# Learned estimates of DFT results for possibly hypothetical materials

Mg3La/Ga2AsSb(001)
functional: ML-r2SCAN with HSE06 band edges
remark: this method failed a lab check
Schottky barrier to the conduction band: -0.15 eV

IrO2/β-Ga2O3(-201)
functional: ML-r2SCAN with HSE06 band edges
remark: this method failed a lab check
Schottky barrier to the conduction band: 1.66 eV

TaAl3 on BP(110)
functional: ML-r2SCAN with HSE06 band edges
remark: this method failed a lab check
Schottky barrier to the conduction band: 1.30 eV

WIr3/Ge(110)
functional: ML-r2SCAN with HSE06 band edges
remark: this method failed a lab check
Schottky barrier to the conduction band: 0.51 eV

ZrAl3/c-BN(001)
functional: ML-r2SCAN with HSE06 band edges
remark: this method failed a lab check
Schottky barrier to the conduction band: 2.88 eV

HfSn/InGaP2(001)
functional: ML-r2SCAN with HSE06 band edges
remark: this method failed a lab check
Schottky barrier to the conduction band: 0.74 eV

ZrSi on Ge(110)
functional: ML-r2SCAN with HSE06 band edges
remark: this method failed a lab check
Schottky barrier to the conduction band: 0.49 eV

TaB2/Si(110)
functional: ML-r2SCAN with HSE06 band edges
remark: this method failed a lab check
Schottky barrier to the conduction band: 0.45 eV

Mg2Au/Ga2AsSb(001)
functional: ML-r2SCAN with HSE06 band edges
remark: this method failed a lab check
Schottky barrier to the conduction band: 0.03 eV

Ti5Si3/AlP(110)
functional: ML-r2SCAN with HSE06 band edges
remark: this method failed a lab check
Schottky barrier to the conduction band: 0.53 eV

WRh3 on ZnS(001)
functional: ML-r2SCAN with HSE06 band edges
remark: this method failed a lab check
Schottky barrier to the conduction band: 1.30 eV

V3Rh/ZnSe(001)
functional: ML-r2SCAN with HSE06 band edges
remark: this method failed a lab check
Schottky barrier to the conduction band: 1.33 eV

Nb5Si3/InP(110)
functional: ML-r2SCAN with HSE06 band edges
remark: this method failed a lab check
Schottky barrier to the conduction band: 0.30 eV

Rh3Se8/Ge(110)
functional: ML-r2SCAN with HSE06 band edges
remark: this method failed a lab check
Schottky barrier to the conduction band: 0.47 eV

Zr3Cu4Si2 on Si(001), with segregated Mg
functional: ML-r2SCAN with HSE06 band edges
remark: this method failed a lab check
Schottky barrier to the conduction band: 0.26 eV

CaAl2/AlN(0001)
functional: ML-r2SCAN with HSE06 band edges
remark: this method failed a lab check
Schottky barrier to the conduction band: 2.45 eV

ScCu/ZnO(10-10)
functional: ML-r2SCAN with HSE06 band edges
remark: this method failed a lab check
Schottky barrier to the conduction band: -0.27 eV

YB12/ZnO(0001)
functional: ML-r2SCAN with HSE06 band edges
remark: this method failed a lab check
Schottky barrier to the conduction band: -0.73 eV

LaRh2/ZnO(000-1)
functional: ML-r2SCAN with HSE06 band edges
remark: this method failed a lab check
Schottky barrier to the conduction band: -0.06 eV

Pt3Sn/GaAs(100)
functional: ML-r2SCAN with HSE06 band edges
remark: this method failed a lab check
Schottky barrier to the conduction band: 0.68 eV

Ta5B6 on c-BN(001)
functional: ML-r2SCAN with HSE06 band edges
remark: this method failed a lab check
Schottky barrier to the conduction band: 2.97 eV

BaSi6/InGaP2(001)
functional: ML-r2SCAN with HSE06 band edges
remark: this method failed a lab check
Schottky barrier to the conduction band: 0.77 eV

PdBi2/ZnO(10-10)
functional: ML-r2SCAN with HSE06 band edges
remark: this method failed a lab check
Schottky barrier to the conduction band: 0.02 eV

Ti3Cu4/4H-SiC(0001)
functional: ML-r2SCAN with HSE06 band edges
remark: this method failed a lab check
Schottky barrier to the conduction band: 1.22 eV